{"formula": "amorphous Zn81Si19 oxide", "xc": "ML-r2SCAN+rVV10", "remark": "a learned potential made the glass", "ΔEf [eV per atom]": -1.92}
{"formula": "Sc6Cu16Se17", "sg": "Cmmm", "xc": "ML-r2SCAN", "predicted electronic band gap [eV]": 0.76}
{"formula": "SrYKS3", "sg": "Cmcm", "case": "Mg_Y center, under the most favorable growth conditions for the defect", "xc": "ML-r2SCAN+rVV10 with HSE06 band edges", "remark": "further charges may be stable", "defect formation energy at mid-gap [eV]": 0.43}
{"formula": "HoPdSn(10-10) surface", "sg": "P-62m", "xc": "ML-r2SCAN", "work function [eV]": 3.80}
{"formula": "Zr2Nb2C3", "sg": "C2/m", "xc": "ML-r2SCAN", "average linear thermal expansion coefficient at 300 K [ppm/°C]": 5.0}
{"formula": "MgSn6Ba7S14", "sg": "R3", "xc": "ML-r2SCAN+rVV10", "static k value": 21.7}
{"formula": "GdZn3GaCoS7", "sg": "P2_1", "xc": "ML-r2SCAN", "bulk modulus B [GPa]": 67}
{"formula": "Li(110) deposited on ZnF2(100)", "xc": "ML-r2SCAN+rVV10 with HSE06 band edges", "ΦBn [eV]": 0.45}
{"formula": "C2/c V2Se9(110) on Fd-3m Al(110), fit 4", "xc": "ML-r2SCAN+rVV10 with HSE06 band edges", "valence band lineup (V2Se9 measured from Al) [eV]": -0.12}
{"formula": "Ga2GeO4Cl2", "sg": "P2_1", "xc": "ML-r2SCAN", "static k value": 6.6}
{"formula": "Ti3Ru4Pt", "sg": "R-3m", "case": "(0001) surface", "xc": "ML-r2SCAN", "work function [eV]": 4.58}
{"formula": "Cs2BeSnO4", "sg": "Pca2_1", "xc": "ML-r2SCAN+rVV10", "predicted electronic band gap [eV]": 3.52}
{"formula": "ScIrAl3", "sg": "P3m1", "xc": "ML-r2SCAN", "heat of formation [eV per atom]": -0.80}
{"formula": "KSrYWO6", "sg": "F-43m", "case": "O_i center, under the most favorable growth conditions for the defect", "xc": "ML-r2SCAN with HSE06 band edges", "remark": "further charges may be stable", "defect formation energy at mid-gap [eV]": 2.24}
{"formula": "PuBaF7", "sg": "P2_1", "xc": "ML-r2SCAN+U", "predicted electronic band gap [eV]": 1.83}
{"formula": "monoclinic BiS2(10-1)/tetragonal BaHfN2(001) heterojunction", "xc": "ML-r2SCAN+rVV10 with HSE06 band edges", "valence band lineup (BiS2 measured from BaHfN2) [eV]": -0.69}
{"formula": "a-As19Ge15S50Sb8Se8", "xc": "ML-HSE06", "remark": "a learned potential made the glass", "predicted bandgap without tail states [eV]": 2.61}
{"formula": "MoPd3Cu2", "sg": "P4/mmm", "xc": "ML-r2SCAN", "bulk modulus B [GPa]": 193}
{"formula": "Ba2Mg3F10", "sg": "C2/m", "xc": "ML-r2SCAN", "electron effective mass m* [m0]": 0.53}
{"formula": "Sc16AgHf47(110) surface", "sg": "I4/mmm", "xc": "ML-r2SCAN", "surface energy γ [J/m²]": 1.80}
{"formula": "crystalline Nb3MoN4 on amorphous SiO2", "xc": "ML-r2SCAN", "remark": "a learned potential made the glass; this method failed a lab check", "gate electrode EWF [eV]": 3.76}
{"formula": "K2InHg(012) surface", "sg": "P2_1/m", "xc": "ML-r2SCAN", "surface energy γ [J/m²]": 0.22}
{"formula": "NaGaI4", "sg": "Pnna", "case": "(210) surface", "xc": "ML-r2SCAN+rVV10", "IP [eV]": 6.55}
{"formula": "PdSiB", "sg": "Pnma", "xc": "ML-r2SCAN", "shear modulus μ [GPa]": 54}
{"formula": "Zr6Rh5Ir", "sg": "Cmmm", "xc": "ML-r2SCAN", "predicted electronic band gap [eV]": 0.00}
{"formula": "AgCdGaS3", "sg": "Cm", "xc": "ML-B3LYP", "predicted electronic band gap [eV]": 1.71}
{"formula": "Hf2Cu3Au", "sg": "P4mm", "case": "(110) surface", "xc": "ML-r2SCAN", "surface energy γ [J/m²]": 1.67}
{"formula": "MgNiMnO4", "sg": "Cmmm", "xc": "ML-HSE06", "predicted electronic band gap [eV]": 2.87}
{"formula": "Gd2YInGeS8", "sg": "I-42m", "xc": "ML-HSE06", "predicted electronic band gap [eV]": 2.92}
{"formula": "OsSb2O7", "sg": "Cmmm", "xc": "ML-r2SCAN+rVV10", "bulk modulus B [GPa]": 215}
{"formula": "Ni2Pb3O8(10-14) surface", "sg": "R-3m", "xc": "ML-r2SCAN+U", "IP [eV]": 6.52}
{"formula": "Mo in hcp Co at 400 K", "xc": "ML-r2SCAN", "GB segregation free energy [eV]": -0.25}